Surrogate-model predictions

| compound | case | method | binding energy (positive = bound) for Fermi energy at the valence band edge [eV] |
|---|---|---|---|
| Si-I | N interstitial defect complexed with a substitutional Au impurity (N<sub>i</sub>–Au<sub>Si</sub>) | ML-predicted HSE06 | 0.91 |